Estimated by a model fitted to DFT

When FeAl₆ (100) with a TiSi (001) overlayer is calculated with surrogate r²SCAN+rVV10, the ideal work of separation is 2.43 J/m².
We ran surrogate r²SCAN+rVV10 on trigonal SiO₂ (01-11) with a MgSb₂O₆ (001) overlayer and found that its ideal work of separation is 1.91 J/m².
When Pnma Ni2Si(001) on Fm-3m Cu(110) is calculated with surrogate r²SCAN+rVV10, the ideal work of separation is 4.2 J/m².
We ran surrogate r²SCAN+rVV10 on Ni (111) in contact with MoSi₂ (001) (remark: this method has passed no lab check, and failed one on pairs that react) and found that its ideal work of separation is 4.58 J/m².
When P42/mnm MoO2(101) on P63/mmc Cd(10-11) is calculated with surrogate r²SCAN+rVV10, the ideal work of separation is 1.06 J/m².
We ran surrogate r²SCAN+rVV10 on CoSn (20-21) with a TiIr₃ (111) overlayer and found that its ideal work of separation is 3.81 J/m².
When Ca₃PN (100) with a HoN (100) overlayer is calculated with surrogate r²SCAN+rVV10, the ideal work of separation is 1.15 J/m².
When Er (10-10) with a Ti₂AlC (0001) overlayer is calculated with surrogate r²SCAN+rVV10, the ideal work of separation is 3.01 J/m².
When P63/mmc Os(0001) on R-3c RhF3(01-12) is calculated with surrogate r²SCAN+rVV10 (remark: this method failed a lab check: work of separation), the ideal work of separation is 1.89 J/m².
When LaSe (100) with a Rh (110) overlayer is calculated with surrogate r²SCAN+rVV10, the ideal work of separation is 2.9 J/m².
We ran surrogate r²SCAN+rVV10 on R-3m Sb(01-15) on R-3m RbLaO2(0001) (remark: this method failed a lab check: work of separation) and found that its ideal work of separation is 0.31 J/m².
When monoclinic Al₂O₃ (100) with a SrTiO₃ (100) overlayer is calculated with surrogate r²SCAN+rVV10, the ideal work of separation is 0.82 J/m².
We ran surrogate r²SCAN+rVV10 on Ta₂O₅ (100) with a Ca₃BN₃ (110) overlayer and found that its ideal work of separation is 1.49 J/m².
We ran surrogate r²SCAN+rVV10 on HoRh (111) with a ScSi (010) overlayer and found that its ideal work of separation is 3.01 J/m².
We ran surrogate r²SCAN+rVV10 on YNi₂ (100) with a Ni₂Ge (001) overlayer and found that its ideal work of separation is 3.65 J/m².
We ran surrogate r²SCAN+rVV10 on Fd-3m LiGa(100) on Pnma TiB(001) and found that its ideal work of separation is 3.07 J/m².
We ran surrogate r²SCAN+rVV10 on trigonal La₂O₃ (0001) with a RbO (011) overlayer and found that its ideal work of separation is 0.26 J/m².
We ran surrogate r²SCAN+rVV10 on AgCoO₂ (0001) with a PbClF (001) overlayer and found that its ideal work of separation is 0.61 J/m².
We ran surrogate r²SCAN+rVV10 on ErMg (110) with a HfRu (111) overlayer and found that its ideal work of separation is 3.53 J/m².
We ran surrogate r²SCAN+rVV10 on InS (010) with a ScPt (110) overlayer (remark: this method failed a lab check: work of separation) and found that its ideal work of separation is 2.04 J/m².
We ran surrogate r²SCAN+rVV10 on PrCd (100) with a Cu (110) overlayer and found that its ideal work of separation is 2.65 J/m².
We ran surrogate r²SCAN+rVV10 on CuGaSe₂ (101) with a NbSe₃ (10-1) overlayer (remark: this method failed a lab check: work of separation) and found that its ideal work of separation is 0.33 J/m².
When Hf (10-11) with an AuSn (10-10) overlayer is calculated with surrogate r²SCAN+rVV10, the ideal work of separation is 3.24 J/m².
We ran surrogate r²SCAN+rVV10 on Pm-3m NiAl(110) on P-3m1 Co2AlSi2(0001) and found that its ideal work of separation is 2.72 J/m².
When La₁₀Si₈O₃ (10-10) with a Zn (10-10) overlayer is calculated with surrogate r²SCAN+rVV10, the ideal work of separation is 1.78 J/m².
We ran surrogate r²SCAN+rVV10 on Bi₂GeO₅ (100) with a HfSiS (001) overlayer (remark: this method failed a lab check: work of separation) and found that its ideal work of separation is 0.74 J/m².
We ran surrogate r²SCAN+rVV10 on Bi₂In₄S₉ (100) with a CaMg₂Bi₂ (0001) overlayer and found that its ideal work of separation is 0.51 J/m².
We ran surrogate r²SCAN+rVV10 on Al (111) with a Ta (110) overlayer and found that its ideal work of separation is 3.92 J/m².
When YPt₂ (111) with a Mo₂C (010) overlayer is calculated with surrogate r²SCAN+rVV10, the ideal work of separation is 3.84 J/m².
We ran surrogate r²SCAN+rVV10 on K₂PtS₂ (001) with a Pt (100) overlayer (remark: this method failed a lab check: work of separation) and found that its ideal work of separation is 0.72 J/m².
We ran surrogate r²SCAN+rVV10 on P213 CoSi(110) on I4/mmm WSi2(101) and found that its ideal work of separation is 3.43 J/m².
We ran surrogate r²SCAN+rVV10 on CoSn₂ (100) with a MoP (0001) overlayer and found that its ideal work of separation is 2.9 J/m².